Values estimated by a neural network for real and hypothetical materials (not first-principles results):

Compound  Symmetry  Functional  Hole eff. mass [m₀]
Ca4LaCuTeSe2S9  Cmcm  ML-r2SCAN+rVV10  0.76
CsCeS2  R-3m  ML-r2SCAN+rVV10  39
SrMgZnN2  Cm  ML-r²SCAN  1.12
MgNiZn3O8  R3m  ML-r2SCAN+U  3.11